Estimated by a model fitted to DFT

When Co<sub>i</sub> diffusion in zircon-type hafnium silicate (I4<sub>1</sub>/amd, tetragonal) (q = +2) is calculated with ML-predicted HSE06, the migration barrier is 0.59 eV.